Estimates for ideal, clean interfaces

hexagonal Tb (10-10)/cubic Ca (110) stack by estimated r²SCAN+rVV10 -> work of interfacial separation 1.3 J m⁻²
Fm-3m Ir(111) on I4/mcm Mo5Si3(110) by estimated r²SCAN+rVV10 -> work of interfacial separation 5.6 J m⁻²
cubic Ni3Ge (100)/cubic Rh (111) stack by estimated r²SCAN+rVV10 -> work of interfacial separation 5 J m⁻²
P-6m2 LiPd(10-10) on R-3m RbLuSe2(10-14) by estimated r²SCAN+rVV10 (remark: this method failed a lab check: work of separation) -> work of interfacial separation 1.2 J m⁻²
cubic YPt3 (110)/orthorhombic Bi2TeO5 (100) stack by estimated r²SCAN+rVV10 (remark: this method failed a lab check: work of separation) -> work of interfacial separation 1.5 J m⁻²
Fm-3m Pd(111) on P-3m1 Ba5Ta4O15(0001) by estimated r²SCAN+rVV10 (remark: this method failed a lab check: work of separation) -> work of interfacial separation 0.9 J m⁻²
tetragonal Ag2BaGeS4 (001)/cubic YPtSb (100) stack by estimated r²SCAN+rVV10 -> work of interfacial separation 1.3 J m⁻²
hexagonal YB2 (10-11)/tetragonal Ti5Si4 (001) stack by estimated r²SCAN+rVV10 -> work of interfacial separation 3.7 J m⁻²
hexagonal Zr5Ge3 (10-10)/cubic CuAu3 (110) stack by estimated r²SCAN+rVV10 -> work of interfacial separation 3.7 J m⁻²
cubic ZrRu (111)/orthorhombic CoB (001) stack by estimated r²SCAN+rVV10 -> work of interfacial separation 4.5 J m⁻²
cubic Rb2Se (110)/cubic SrO (100) stack by estimated r²SCAN+rVV10 -> work of interfacial separation 0.3 J m⁻²
Fm-3m K2O(111) on Fm-3m AgCl(100) by estimated r²SCAN+rVV10 -> work of interfacial separation 0.4 J m⁻²
hexagonal Ru (10-10)/cubic LuMg (110) stack by estimated r²SCAN+rVV10 -> work of interfacial separation 4.3 J m⁻²
Im-3m Ir3Ge7(100) on Pa-3 FeS2(100) by estimated r²SCAN+rVV10 (remark: this method failed a lab check: work of separation) -> work of interfacial separation 1.5 J m⁻²
tetragonal BaMoO4 (101)/orthorhombic NaMgF3 (101) stack by estimated r²SCAN+rVV10 -> work of interfacial separation 0.6 J m⁻²
CoAl (110)/ZnAl2O4 (001) by estimated r²SCAN+rVV10 (remark: this method failed a lab check: a work of adhesion's change between two substrates) -> work of separation (WoS) 1.3 J m⁻²